Surrogate-model predictions

Crystal & Functional & Interface separation energy [J/m²] \\
\hline
cubic YSe (100)/tetragonal TiH$_2$ (101) & estimated r²SCAN+rVV10 & 0.98 \\
Pm-3m ScPt3(111) on P-3m1 PtSe2(0001) & estimated r²SCAN+rVV10 & 1.63 \\